ML estimates (not calculations).

[ML-r2SCAN shifted to the HSE06 gap + SOC] TlMg2Cl5 (space group P21/c): nc(589 nm) = 1.9
[ML-r2SCAN+rVV10 shifted to the HSE06 gap] Sr2Ra2As2O (space group I4/mmm, tetragonal): nc(589 nm) = 3.0
[ML-r2SCAN shifted to the HSE06 gap] CaSc2SnO6 (space group R3): nc(589 nm) = 1.9
[ML-r2SCAN shifted to the HSE06 gap] KScCl2F2 (space group P4/mmm): nc(589 nm) = 1.6
[ML-r2SCAN+rVV10 shifted to the HSE06 gap] AgNdRaSe2S (space group P-31m, trigonal): nc(589 nm) = 2.7
[ML-r2SCAN+rVV10 shifted to the HSE06 gap] PbSr3O4 (space group Pmmm, orthorhombic): nc(589 nm) = 2.2
[ML-r2SCAN+rVV10 shifted to the HSE06 gap] Ag3TeSe3Cl (space group R3m): nc(589 nm) = 2.9
[ML-r2SCAN+rVV10 shifted to the HSE06 gap] Na4HgAs2 (space group R-3m): nc(589 nm) = 4.1
[ML-r2SCAN shifted to the HSE06 gap] BaPd(CO3)2 (space group R-3): nc(589 nm) = 1.7
[ML-r2SCAN shifted to the HSE06 gap] Li2SiAs2 (space group Ibam, orthorhombic): nc(589 nm) = 3.6
[ML-r2SCAN+U shifted to the HSE06 gap] Sb2MnTiO6 (space group R3, rhombohedral): nc(589 nm) = 2.3
[ML-r2SCAN shifted to the HSE06 gap] Er4Ca3O9 (space group R32, rhombohedral): nc(589 nm) = 1.9
[ML-r2SCAN shifted to the HSE06 gap] MgCa2(AsO4)2 (space group P-62m): nc(589 nm) = 1.7
[ML-r2SCAN shifted to the HSE06 gap] YCuF4 (space group P4/nbm): nc(589 nm) = 1.6
[ML-r2SCAN+U+rVV10 shifted to the HSE06 gap] CaNbBr6 (space group P-31m, trigonal): nc(589 nm) = 2.2
[ML-r2SCAN shifted to the HSE06 gap] ScZnF5 (space group C2/c, monoclinic): nc(589 nm) = 1.5
[ML-r2SCAN shifted to the HSE06 gap] Al2Ti2Ge2S6O17 (space group Imm2, orthorhombic): nc(589 nm) = 1.9
[ML-r2SCAN+rVV10 shifted to the HSE06 gap] HfAg2Cs2Te4 (space group C222, orthorhombic): nc(589 nm) = 2.7
[ML-r2SCAN+rVV10 shifted to the HSE06 gap] ThNa2As2 (space group P-3m1, trigonal): nc(589 nm) = 3.5
[ML-r2SCAN+U shifted to the HSE06 gap] Fe2Rb8O7 (space group P2_1/c, monoclinic): nc(589 nm) = 1.8
[ML-r2SCAN shifted to the HSE06 gap] Na4AlTi3S8 (space group R3m): nc(589 nm) = 2.4
[ML-r2SCAN+rVV10 shifted to the HSE06 gap] BeNa2GeCl6 (space group R3m, rhombohedral): nc(589 nm) = 1.8
[ML-r2SCAN shifted to the HSE06 gap] TcKF8 (space group P4/nmm, tetragonal): nc(589 nm) = 1.9
[ML-r2SCAN+rVV10 shifted to the HSE06 gap] TcThBaBr3F6 (space group Pmma, orthorhombic): nc(589 nm) = 2.0